Properties predicted by machine learning for materials that may not exist:

Crystal & Functional & Remark & Valence band step from SrHf0.75Sn0.25O3 to PbZr0.25Sn0.75O3 [eV] \\
\hline
PbZr0.25Sn0.75O3/SrHf0.75Sn0.25O3 heterojunction, coherently strained to (001)-oriented BaHf0.75Ti0.25O3 & an ML model of a dielectric-dependent hybrid with spin–orbit coupling & this method failed a lab check & 1.03 \\